# Predictions of a model fitted to DFT for materials that may not exist

We ran ML-hybrid DFT (HSE06) on a missing F atom (VF) in orthorhombic F5Pd2Tl in Imma (remark: further charges may be stable) and found that its transition level above valence band (+1/0) is 0.6 eV.

We ran ML-hybrid DFT (HSE06) on a Co substitutional on Cu (CoCu) in orthorhombic CaCuSe2TeY in Cmcm (remark: further charges may be stable) and found that its transition level above valence band (+1/0) is 0.5 eV.

When an As substitutional on S (AsS) in trigonal Cd5SSe4 in P3m1 is calculated with ML-hybrid DFT (HSE06) (remark: further charges may be stable), the transition level above valence band (+1/0) is 0.2 eV.

When a native In interstitial (In_i) in trigonal InN3Sc2 in P-3m1 is calculated with ML-r2SCAN with HSE06 band edges (remark: further charges may be stable), the transition level above valence band (+1/0) is 2.2 eV.